Q: What does ML-HSE06+SOC give for In0.875Ga0.125As0.5625Sb0.4375/Al0.4375Ga0.5625Sb on InAs(001) (remark: this method failed a lab check)?
A: The conduction-band offset (second layer minus the first layer) is 1.05 eV.

Task: estimate the ML-HSE06+SOC result for CdS0.75Te0.25/Al0.6875Ga0.3125As0.25Sb0.75 on InP(001) (remark: this method failed a lab check).
Answer: conduction-band offset (second layer minus the first layer) 1.02 eV

Q: What does ML-HSE06+SOC give for the ZnS0.0625Te0.9375/AlSb heterojunction, pseudomorphic on GaSb(110) (remark: this method failed a lab check)?
A: The conduction-band offset (second layer minus the first layer) is 0.09 eV.

Q: What does ML-HSE06+SOC give for the Cd0.0625Mg0.9375S0.125Te0.875/CdS0.375Te0.625 heterojunction, pseudomorphic on ZnTe(001) (remark: this method failed a lab check)?
A: The conduction-band offset (second layer minus the first layer) is -1.21 eV.